Estimates, from a fitted model

# ML-estimated static dielectric constant; ML-estimated volume per atom [Å³/atom]
Cu3Ni3W2O12 is 12.9, 10.57
MgH2S0.85Te0.15O5 is 6.5, 9.90
Pb4PtZr3O12 is 81, 13.96
NdNbTiO6 is 34.7, 12.72
BaTi2PbO6 is 327, 12.72
Zn4La6SeO12 is 19.4, 15.82
Ta2S3O14 is 16.0, 12.73
RbCl0.75Br0.25 is 4.82, 37.1
Cs4Nb3F19 is 6.3, 18.67
LaMg4Sc3O10 is 18.2, 11.44
RbNa2PrO3 is 13.5, 17.24
Sb3Se2S2 [C2/m] is 85, 26.1
cubic Mg0.68Be0.32O [Fm-3m, no. 225] is 9.8, 8.62
Ba2Cd0.9Zn0.1WO6 is 26.5, 14.38
tetragonal BaMoS4 [I41/a, no. 88] is 10.8, 27.3
cubic Li3InN2 [Ia-3, no. 206] is 14.3, 10.25
SBr4 (sulfur tetrabromide) is 5.6, 32.7
Rb2Nb7Co3O23 is 23.5, 13.90
PbGeSeS6 is 17.8, 24.7
EuCaAsO is 16.9, 21.8
Ca2NiSi2O7 is 11.4, 12.57
Ti0.82Sn0.18PbO3 is 178, 13.01
ErOBr is 12.0, 20.0
K2TiNiS4 is 11.7, 23.9
cubic CsNi [Fm-3m, no. 225] is 9.2, 39.2
CaTb(CO3)2 is 9.4, 11.89
ClH2O2Y is 10.1, 11.84
monoclinic Li0.92K0.08AlSi2O6 [C2/c, no. 15] is 8.6, 9.86
Ba4ZrRu3S12 is 23.0, 22.8
Co1.42Ir1.58O4 is 12.0, 10.60
cubic C0.95Tl0.05 [Fd-3m, no. 227] is 7.6, 8.67
NaCa3Br7 is 7.1, 31.2